Surrogate-model predictions

At the ML-r2SCAN+rVV10 level, I-42d zinc germanium arsenide (100) on Fm-3m sodium chloride (100) shows a work of separation of 0.2 J/m². At the ML-r2SCAN+rVV10 level, Im-3m Cs(100) on R-3m NaInS2(10-14) (remark: this method failed a lab check: work of separation) shows a work of separation of 0.63 J/m². At the ML-r2SCAN+rVV10 level, I4/mcm Ir<sub>3</sub>Si(110) on P6<sub>3</sub>/mmc hafnium(0001) shows a work of separation of 6.62 J/m². At the ML-r2SCAN+rVV10 level, Pnnm indium monosulfide (100) on P4/nmm thulium oxyiodide (001) shows a work of separation of 0.2 J/m². At the ML-r2SCAN+rVV10 level, P-6m2 tungsten carbide (10-10) on P4<sub>2</sub>/mnm V<sub>8</sub>N(100) shows a work of separation of 6.93 J/m². According to ML-r2SCAN+rVV10, Pm-3m TiIr<sub>3</sub>(110) on Fm-3m magnesium silicide (111) (remark: this method failed a lab check: work of separation) has a work of separation of 3.82 J/m². According to ML-r2SCAN+rVV10, P4/nmm strontium hydride chloride (001) on F-43m cadmium sulfide (100) has a work of separation of 0.59 J/m². According to ML-r2SCAN+rVV10, Pm-3m cesium lead fluoride (100) on I-42d zinc germanium arsenide (110) has a work of separation of 0.33 J/m². At the ML-r2SCAN+rVV10 level, P6<sub>3</sub>/mcm pentatitanium trisilicide (0001) on Fd-3m TiW(111) [bcc (111)] shows a work of separation of 5.02 J/m². According to ML-r2SCAN+rVV10, P4/nmm calcium hydride chloride (001) on Fm-3m rubidium fluoride (100) has a work of separation of 0.22 J/m². At the ML-r2SCAN+rVV10 level, Pnnm chromium tetraboride (101) on P4/nmm calcium hydride bromide (001) (remark: this method failed a lab check: work of separation) shows a work of separation of 0.44 J/m². At the ML-r2SCAN+rVV10 level, P-62m palladium silicide (10-10) on R-3m SrZrN<sub>2</sub>(10-14) (remark: this method failed a lab check: work of separation) shows a work of separation of 2.25 J/m². According to ML-r2SCAN+rVV10, Cmcm Y<sub>3</sub>Ge<sub>4</sub>(001) on P6<sub>3</sub>mc cadmium selenide (10-10) (remark: this method failed a lab check: work of separation) has a work of separation of 1.02 J/m². At the ML-r2SCAN+rVV10 level, Fm-3m platinum(110) on P2<sub>1</sub>/c Pd<sub>7</sub>Se<sub>2</sub>(001) shows a work of separation of 3.24 J/m². According to ML-r2SCAN+rVV10, P6<sub>3</sub>/mmc thallium indium disulfide (10-12) on Fm-3m lithium hydride (100) has a work of separation of 0.35 J/m². At the ML-r2SCAN+rVV10 level, Fm-3m lithium sulfide (110) on R-3m RbNdS<sub>2</sub>(0001) shows a work of separation of 0.19 J/m². At the ML-r2SCAN+rVV10 level, Pm-3m rubidium germanium iodide (100) on P6<sub>3</sub>/mmc MgMoN<sub>2</sub>(10-12) shows a work of separation of 0.71 J/m². At the ML-r2SCAN+rVV10 level, Fdd2 Y<sub>3</sub>Ge<sub>5</sub>(010) on P-62m Pd<sub>2</sub>Ge(10-10) shows a work of separation of 2.48 J/m². At the ML-r2SCAN+rVV10 level, Ibam Ti6Ge5(011) on P-3m1 TiTe2(0001) shows a work of separation of 1.5 J/m². According to ML-r2SCAN+rVV10, P4/mbm V3B2(100) on P42/mnm MgF2(100) (remark: this method failed a lab check: work of separation) has a work of separation of 1.2 J/m². According to ML-r2SCAN+rVV10, R-3c AlF3(10-14) on F-43m TiNiSn(110) has a work of separation of 0.97 J/m². At the ML-r2SCAN+rVV10 level, Cmcm NbB(001) on Im-3m Nb(110) shows a work of separation of 4.44 J/m². According to ML-r2SCAN+rVV10, I4/m Nb<sub>4</sub>N<sub>5</sub>(100) on P2<sub>1</sub>2<sub>1</sub>2<sub>1</sub> silver metagermanate (010) (remark: this method failed a lab check: work of separation) has a work of separation of 2.54 J/m². According to ML-r2SCAN+rVV10, I4/m Nb<sub>4</sub>N<sub>5</sub>(100) on P-3m1 actinium oxide (0001) (remark: this method failed a lab check: work of separation) has a work of separation of 2.16 J/m².